ML estimates for real and hypothetical materials (not first-principles results)

ML-r²SCAN gives In dissolved in Au at 700 K a grain boundary segregation free energy of -0.24 eV.

ML-r²SCAN gives Re dissolved in Cu at 500 K a grain boundary segregation free energy of -0.26 eV.

ML-r²SCAN predicts that Sn in Rh at 450 K has a grain boundary segregation free energy of -0.56 eV.

ML-r²SCAN predicts that Pt in Ir at 400 K has a grain boundary segregation free energy of -0.34 eV.

ML-r²SCAN predicts that La dissolved in Pd at 450 K has a grain boundary segregation free energy of -0.99 eV.

ML-r²SCAN predicts that S dissolved in Rh at 700 K has a grain boundary segregation free energy of -1.55 eV.

ML-r²SCAN predicts that In dissolved in Ni at 600 K has a grain boundary segregation free energy of -0.74 eV.

ML-r²SCAN gives Tc dissolved in Ir at 750 K a grain boundary segregation free energy of -0.06 eV.

ML-r²SCAN predicts that Zr in Au at 650 K has a grain boundary segregation free energy of -0.19 eV.

ML-r²SCAN predicts that In in Ag at 500 K has a grain boundary segregation free energy of -0.13 eV.

ML-r²SCAN predicts that Br dissolved in Ag at 700 K has a grain boundary segregation free energy of -0.51 eV.

ML-r²SCAN predicts that I dissolved in Mo at 550 K has a grain boundary segregation free energy of -1.75 eV.

ML-r²SCAN gives Ir dissolved in Pt at 800 K a grain boundary segregation free energy of 0.05 eV.

ML-r²SCAN predicts that Cl dissolved in Al at 700 K has a grain boundary segregation free energy of -1.40 eV.

ML-r²SCAN predicts that Ti dissolved in Pt at 600 K has a grain boundary segregation free energy of 0.02 eV.

ML-r²SCAN predicts that Fe dissolved in Cu at 400 K has a grain boundary segregation free energy of -0.16 eV.